Values estimated by a neural network for known or invented materials (not calculations).

[ML-DFT (r2SCAN)] orthorhombic La₃Mn₄Sn₄ (Immm, no. 71), Mn_Sn + Sn_Mn antisite pair, charge: 0: formation energy of a close antisite pair = 1.58 eV
[ML-r²SCAN with hybrid band edges] amorphous Sc₀.₉Lu₀.₁O₁.₅ on Ge (remark: a learned potential made the glass; this method failed a lab check): conduction band offset (CBO, barrier for electrons) = 2.68 eV
[ML-r²SCAN with HSE06 band edges] orthorhombic ordered Sr₀.₅Ca₀.₅ZrO₃ (Pmc2₁, no. 26), V_O (remark: further charges may be stable): trap level Et − Ev (+1/0) = 4.66 eV
[ML-DFT (r2SCAN)] monoclinic LiHTeO₄ (Pc, no. 7): ε_inf = 3.29